Values estimated by a neural network for materials that may not exist (not calculations):

tetragonal ScAgZn₂ (P4/mmm, No. 123) | ML-r2SCAN | reflectance at 450 nm: 43 %
tetragonal Ti₂Ag₅ (P4/mbm, No. 127) | ML-r2SCAN | reflectance at 450 nm: 56 %
rhombohedral SrGaAg₃IO₉ (R3̄m, No. 166) | ML-r2SCAN | reflectance at 450 nm: 17 %
orthorhombic ScNiAu (Pmma, No. 51) | ML-r2SCAN | reflectance at 450 nm: 52 %
tetragonal Y₂Sr₂Ge₂N (I4/mmm, No. 139) | ML-r2SCAN | reflectance at 450 nm: 34 %
rhombohedral LaNi₄CuGa₂ (R3̄m, No. 166) | ML-r2SCAN | reflectance at 450 nm: 53 %
Sc5BTe4 (I4/m) | ML-r2SCAN | reflectance at 450 nm: 31 %
orthorhombic Ta₂₇TiIn₂Cu₄Pd₂ (Pbcm, No. 57) | ML-r2SCAN | reflectance at 450 nm: 56 %
tetragonal Ca₂Ag₁₂Zn₅ (P4̄m2, No. 115) | ML-r2SCAN | reflectance at 450 nm: 77 %
orthorhombic SrRhIr (Imma, No. 74) | ML-r2SCAN | reflectance at 450 nm: 61 %
cubic AlInCZn (F4̄3m, No. 216) | ML-r2SCAN | reflectance at 450 nm: 53 %
monoclinic MgIn₄ (Cm, No. 8) | ML-r2SCAN | reflectance at 450 nm: 90 %